Formula & Space group & System & Method & Remark & Result \\
\hline
P6/mmm SrPd5(0001) on I4/mmm Pt2Si(101) & - & - & ML-r²SCAN+rVV10 & this method failed a lab check & work of separation 3.10 J/m² \\
Pt$_3$In$_2$As & Cmcm & (130) facet & ML-GGA-PBEsol & - & work function 4.60 eV \\
AgBi$_{15}$O$_8$F$_{32}$ & P1 & (100) facet & ML-r²SCAN+rVV10 & - & surface energy 0.52 J/m² \\
Cs$_2$RbGe$_2$Br$_7$ & P4/m & - & ML-r²SCAN+rVV10 & - & formation energy -1.37 eV per atom \\